Estimates, from a fitted model

For each compound: ML-estimated band gap [eV]; ML-estimated total thermal conductivity [W m⁻¹ K⁻¹]
BaPd3S4 | 0.99 2.0
Ni0.4Cu0.1GePb1.75S4 | 1.40 0.66
Hf3Ni3Bi4 | 0.10 2.3
CsB3As2S10 | 2.77 1.5
Pb1.9Sn0.1GeTe3 | 0.36 0.79
Rb0.95K0.05I | 5.82 1.5
Mg0.95Co0.05O | 5.14 15
AlS | 2.64 12
Bi1.1Sb0.9YO4Cl | 2.26 1.7
F0.75Se0.25 | 4.91 1.3
Cs2AgYI6 | 3.31 0.33
Nb2ZnS6 | 1.16 3.1
TmB5O9 | 7.49 5.6
Ga0.8Sb1.2Te0.15 | 0.61 2.8
CsB0.75Al0.25Se2 | 2.78 0.77
La3Yb3.9Y9.1O24 | 4.10 3.3
FeS0.9Se0.1 | 0.63 3.5
In0.8Fe0.2SO0.05 | 1.15 1.2
Tb4HoGaS9 | 2.47 1.1
Cu2ZnSn0.2Ge0.8S4 | 1.98 3.1
monoclinic KAlTe2 (C2/c) | 2.58 1.3
CdAgAsSe3 | 1.57 0.42
K8MgGe2S12Pt3 | 2.10 1.0
RbLi5S3 | 4.05 3.3
Cu0.5GePb0.875Sr0.875S4 | 2.10 0.59
Bi2S0.75Te2.25 | 0.25 0.9
NaZn2BBr2O3 | 5.88 2.1
rhombohedral NaBiSe1.2S0.8 (R-3m) | 0.79 0.75
tetragonal Rb4W2SCl10 (I4/mmm) | 1.28 0.79
Cd0.98Zn0.02Te | 1.51 3.7
Pr2Eu2BN3Cl4 | 1.88 1.9
PrMn3V4O12 | 0.92 2.8